A fitted model's guesses for materials that may not exist.

Crystal  Space group  Functional  Result
orthorhombic YRhSi  Pnma  ML-r2SCAN  minimum Drude plasma frequency over polarization directions 2.50 eV
orthorhombic Ti3NbAl3Ga4Mo5  Amm2  ML-r2SCAN  CIE 1976 lightness 78.5